# Estimates from a network trained on simulations for known or invented materials (not calculations)

With ML-HSE06+SOC, we obtain for GaAs0.1875P0.8125/In0.25Al0.75As0.25P0.75 on GaP(001) (remark: this method failed a lab check) a barrier height for electrons going from GaAs0.1875P0.8125 to In0.25Al0.75As0.25P0.75 of -0.51 eV.

With ML-HSE06+SOC, we obtain for an In0.125Ga0.875As0.125P0.875/MgS heterostructure on a (001) InAs substrate (remark: this method failed a lab check) a barrier height for electrons going from In0.125Ga0.875As0.125P0.875 to MgS of 0.89 eV.

Calculations on In0.1875Ga0.8125As0.9375Sb0.0625/In0.9375Ga0.0625P on InP(001) with ML-HSE06+SOC (remark: this method failed a lab check) yield a barrier height for electrons going from In0.1875Ga0.8125As0.9375Sb0.0625 to In0.9375Ga0.0625P of 0.23 eV.

Calculations on a Hg0.6875Zn0.1875Cd0.125Te/CdTe heterostructure on a (110) CdTe substrate with ML-HSE06+SOC (remark: this method failed a lab check) yield a barrier height for electrons going from Hg0.6875Zn0.1875Cd0.125Te to CdTe of 0.81 eV.

Calculations on GaAs0.0625Sb0.9375/In0.25Ga0.75As0.1875Sb0.8125 on InAs0.5625Sb0.4375(001) with ML-HSE06+SOC (remark: this method failed a lab check) yield a barrier height for electrons going from GaAs0.0625Sb0.9375 to In0.25Ga0.75As0.1875Sb0.8125 of -0.15 eV.

Calculations on a GeSn (6.25% Sn)/SiGe (75% Ge) heterostructure on a (001) Si0.25Ge0.75 substrate with ML-HSE06+SOC (remark: this method failed a lab check) yield a barrier height for electrons going from Ge0.9375Sn0.0625 to Si0.25Ge0.75 of 0.02 eV.

Calculations on In0.25Al0.4375Ga0.3125Sb/In0.1875Al0.4375Ga0.375Sb on In0.375Ga0.625Sb(001) with ML-HSE06+SOC (remark: this method failed a lab check) yield a barrier height for electrons going from In0.25Al0.4375Ga0.3125Sb to In0.1875Al0.4375Ga0.375Sb of 0.00 eV.

With ML-HSE06+SOC, we obtain for an InGaP (68.75% In)/AlAsSb (25% Sb) heterostructure on a (001) GaAs substrate (remark: this method failed a lab check) a barrier height for electrons going from In0.6875Ga0.3125P to AlAs0.75Sb0.25 of 0.10 eV.

Calculations on an InAlAs (6.25% In)/InAlAs (31.25% In) heterostructure on a (001) InP substrate with ML-HSE06+SOC (remark: this method failed a lab check) yield a barrier height for electrons going from In0.0625Al0.9375As to In0.3125Al0.6875As of 0.12 eV.

Calculations on Ge/Cd0.125Mg0.875S0.9375Se0.0625 on GaAs(110) with ML-HSE06+SOC (remark: this method failed a lab check) yield a barrier height for electrons going from Ge to Cd0.125Mg0.875S0.9375Se0.0625 of 0.32 eV.

Calculations on Si0.53125Ge0.46875/Si0.5625Ge0.4375 on Si0.5Ge0.5(001) with ML-HSE06+SOC (remark: this method failed a lab check) yield a barrier height for electrons going from Si0.53125Ge0.46875 to Si0.5625Ge0.4375 of -0.03 eV.

Calculations on In0.4375Al0.1875Ga0.375As0.5Sb0.5/GaSb on InAs(001) with ML-HSE06+SOC (remark: this method failed a lab check) yield a barrier height for electrons going from In0.4375Al0.1875Ga0.375As0.5Sb0.5 to GaSb of 0.35 eV.

With ML-HSE06+SOC, we obtain for a HgCdS (68.75% Hg)/Hg0.0625Mg0.9375S0.8125Te0.1875 heterostructure on a (110) InP substrate (remark: this method failed a lab check) a barrier height for electrons going from Hg0.6875Cd0.3125S to Hg0.0625Mg0.9375S0.8125Te0.1875 of 1.55 eV.

Calculations on Al0.125Ga0.875As0.5625Sb0.4375/In0.875Al0.125As0.5P0.5 on InP(001) with ML-HSE06+SOC (remark: this method failed a lab check) yield a barrier height for electrons going from Al0.125Ga0.875As0.5625Sb0.4375 to In0.875Al0.125As0.5P0.5 of -0.29 eV.

With ML-HSE06+SOC, we obtain for a MgSe/CdMgSe (68.75% Cd) heterostructure on a (001) Zn0.5Cd0.5Se substrate (remark: this method failed a lab check) a barrier height for electrons going from MgSe to Cd0.6875Mg0.3125Se of -0.95 eV.

Calculations on a Hg0.0625Zn0.9375S0.1875Te0.8125/InGaP (56.25% In) heterostructure on a (001) GaAs substrate with ML-HSE06+SOC (remark: this method failed a lab check) yield a barrier height for electrons going from Hg0.0625Zn0.9375S0.1875Te0.8125 to In0.5625Ga0.4375P of -0.39 eV.

Calculations on Si0.375Ge0.625/Ge on Al0.9375Ga0.0625As(001) with ML-HSE06+SOC (remark: this method failed a lab check) yield a barrier height for electrons going from Si0.375Ge0.625 to Ge of 0.15 eV.

With ML-HSE06+SOC, we obtain for an InGaP (62.5% In)/HgMgS (25% Hg) heterostructure on a (001) GaAs substrate (remark: this method failed a lab check) a barrier height for electrons going from In0.625Ga0.375P to Hg0.25Mg0.75S of -0.18 eV.

Calculations on an AlAsSb (87.5% Sb)/AlSb heterostructure on a (001) InP substrate with ML-HSE06+SOC (remark: this method failed a lab check) yield a barrier height for electrons going from AlAs0.125Sb0.875 to AlSb of -0.04 eV.

With ML-HSE06+SOC, we obtain for In0.3125Ga0.6875As0.5Sb0.5/GaAs0.5625Sb0.4375 on GaAs(001) (remark: this method failed a lab check) a barrier height for electrons going from In0.3125Ga0.6875As0.5Sb0.5 to GaAs0.5625Sb0.4375 of 0.19 eV.

With ML-HSE06+SOC, we obtain for In0.5Al0.5P/In0.625Ga0.375P on In0.25Al0.75P(001) (remark: this method failed a lab check) a barrier height for electrons going from In0.5Al0.5P to In0.625Ga0.375P of -0.01 eV.

With ML-HSE06+SOC, we obtain for a HgCdS (12.5% Hg)/InAlAs (6.25% In) heterostructure on a (001) InP substrate (remark: this method failed a lab check) a barrier height for electrons going from Hg0.125Cd0.875S to In0.0625Al0.9375As of 0.88 eV.

With ML-HSE06+SOC, we obtain for an InAlSb (87.5% In)/HgCdTe (50% Hg) heterostructure on a (001) CdTe substrate (remark: this method failed a lab check) a barrier height for electrons going from In0.875Al0.125Sb to Hg0.5Cd0.5Te of -0.22 eV.

Calculations on an InGaAs (25% In)/AlGaAs (31.25% Al) heterostructure on a (001) GaAs substrate with ML-HSE06+SOC (remark: this method failed a lab check) yield a barrier height for electrons going from In0.25Ga0.75As to Al0.3125Ga0.6875As of 0.49 eV.